Read every value below as a machine-learned estimate of what the stated method would give, not as a calculation or measurement. Some random noise has been added.

In the case of interstitial Ti bound to the dopant-decorated vacancy Bi3V in Si (remark: all defects neutral), the stepwise interstitial binding energy from ML-HSE06 is 1.4 eV.
The total binding energy (fully separated minus clustered, neutral charge states throughout) that ML-HSE06 assigns to a complex of one vacancy and two Te on adjoining lattice sites in Si is 5.8 eV.
System: S at a site normally held by Si and the O interstitial side by side in SiGe; functional: ML-HSE06; association energy (energy released on pairing, with all species neutral): 1.1 eV.
For one Cl atom in an interstitial position held at the vacancy-dopant cluster B4V in Ge (remark: all defects neutral), ML-HSE06 gives the stepwise interstitial binding energy as 5.0 eV.
Note on a single Al3SV defect in silicon: total binding energy (neutral cluster relative to all its separate neutral parts, positive if bound) with ML-HSE06 is about 6.6 eV.
